Task: estimate the ML-r2SCAN+rVV10 result for the SrZrN2(10-14) [R-3m]/WSe2(0001) [P63/mmc] interface (remark: this method failed a lab check).
Answer: W_sep 0.6 J/m^2

Task: estimate the ML-r2SCAN+rVV10 result for bilayer NbOBr2 (remark: this method failed a lab check).
Answer: work of separation W_sep 0.23 J/m^2

Q: What does ML-r²SCAN give for amorphous Si0.78Sr0.22O1.14N0.42 (remark: a learned potential made the glass)?
A: The estimated energy gap including band tails is 3.5 eV.

Q: What does ML-r2SCAN+rVV10 with HSE06 band edges give for monolayer BiOCl on Pt3Sn(111) (remark: this method failed a lab check)?
A: The Φ_Bn is 0.3 eV.

Q: What does an ML model of a learned potential give for amorphous Ti86Sc14 oxide?
A: The mass density (ρ) is 4.3 g/cc.

Q: What does ML-r2SCAN+rVV10 with HSE06 band edges give for the Ag3PO4(110) [P-43n]/RbI(100) [Fm-3m] heterojunction?
A: The barrier height for holes going from Ag3PO4 to RbI is 0.6 eV.

Q: What does ML-r2SCAN+rVV10 give for amorphous Ge29Sb40S31 (at.%) (remark: a learned potential made the glass)?
A: The formation energy per atom (E_form) is 0.0 eV per atom.

Task: estimate the ML-r2SCAN with HSE06's shift result for amorphous Ga54Fe46 oxide (remark: a learned potential made the glass; this method failed a lab check).
Answer: estimated band gap energy by the Tauc method 3.8 eV

Task: estimate the ML-r2SCANh result for Sr2CrNbO6 (C2/m).
Answer: high-frequency dielectric constant 4.8

Task: estimate the ML-r2SCAN+U+rVV10 result for the (010) surface of Fe2O(PO3)4 (Fdd2).
Answer: ionization energy 8.1 eV

Task: estimate the ML-r²SCAN result for rhombohedral RbSbO3 (R-3).
Answer: high-frequency dielectric constant 3.0

Task: estimate the ML model of the study of adsorption in HSE06 (starting from r2SCAN's structures) result for hexagonal Y2Tc3Si(10-14) surface (P63/mmc).
Answer: E_ads(H) from HSE06 -1.1 eV

Q: What does ML-r²SCAN give for the (100) surface of DyGaAs (Cmce)?
A: The WF is 4.2 eV.

Q: What does ML-HSE06 + SOC give for an InAs/GaAs1−xSbx (x = 0.875) heterostructure, pseudomorphic on In0.625Al0.375As(001) (remark: this method failed a lab check)?
A: The barrier height for electrons going from InAs to GaAs0.125Sb0.875 is 0.9 eV.

Task: estimate the ML-r2SCAN+U+rVV10 and HSE06 result for tetragonal K3CoBr5 (I4/mcm).
Answer: high-frequency dielectric constant 2.8

Q: What does ML-HSE give for cubic AgSi64 (P-43m)?
A: The estimated band-gap energy is 0.0 eV.